Estimates for ideal, clean interfaces

ML-predicted r2SCAN+rVV10 gives a film of LaRh(001) [Cmcm] on HfSe₂(0001) [P3̄m1] (remark: this method failed a lab check: work of separation) a work per unit area to separate the interface into two free surfaces of 1.09 J m-2. ML-predicted r2SCAN+rVV10 gives a film of Nb(111) [Im3̄m] on YPt₂(111) [Fd3̄m] a work per unit area to separate the interface into two free surfaces of 3.82 J m-2.